YMn4B2 (No. 65); ML-r2SCAN; interband part of Im ε(ω) at a photon energy of 0.5 eV 39.7